Surrogate-model predictions

1. wurtzite ZnO (space group P63mc), Mn_i interstitial beside a gallium atom occupying an oxygen site: ML-estimated HSE06 energy gain upon Ga_O(+1) + Mn_i(+2) → Ga_O–Mn_i(+3) 0.76 eV
2. bulk 2H-MoS2, 1NN complex of N occupying one S site with substitutional Ge on the Mo site: surrogate HSE06 neutral complex dissociation energy 0.1 eV
3. wurtzite AlN (space group P63mc), Li at a site normally held by Al immediately neighbouring an empty Al lattice site: ML-estimated HSE06 binding energy evaluated at the valence band's top 0.86 eV
4. 4H-SiC, first-neighbour pair formed by B on the Si sublattice and the Cr-on-Si substitution: ML-HSE06 pair binding energy (B_Si(0) + Cr_Si(+1) → B_Si–Cr_Si(+1)) 0.71 eV
5. wurtzite GaN (space group P63mc), Hf_Ga-Ni_Ga pair: surrogate HSE06 binding energy for E_F pinned at the valence band's top -0.14 eV
6. Hf0.5Zr0.5O2 in hafnia's polar orthorhombic form, with Hf and Zr in alternate (001) planes, B on Zr's site next to interstitial Cr: ML-estimated HSE06 binding energy of the pair in charge state +2 2.53 eV
7. low quartz (SiO2), Fe_Si-V_Si pair: surrogate HSE06 binding energy for Fe_Si(-1) + v_Si(-2) → Fe_Si–v_Si(-3) -0.02 eV
8. bulk 2H-WSe2, nearest-neighbor pair of a lithium interstitial and an extra, interstitial lithium atom: surrogate HSE06 pair binding energy for a Fermi level at the valence band's top -0.38 eV